Q: What does ML-r²SCAN+rVV10 with HSE06 band edges give for eulytite-type Bi4Ge3O12 (110) on top of cubic Zr (110)?
A: The valence offset (film less substrate) is -1.91 eV.

Task: estimate the ML-r²SCAN+rVV10 with HSE06 band edges result for tetragonal Bi2O2Se (112) on top of tetragonal XeF2 (101).
Answer: valence offset (film less substrate) 2.59 eV

Q: What does ML-r²SCAN+rVV10 with HSE06 band edges give for I41/amd BaCu2O2(100) on Fm-3m BaF2(111)?
A: The valence offset (film less substrate) is 4.82 eV.

Task: estimate the ML-r²SCAN+rVV10 with HSE06 band edges result for cubic NaBr (100) on top of skutterudite CoSb3 (110).
Answer: valence offset (film less substrate) -3.24 eV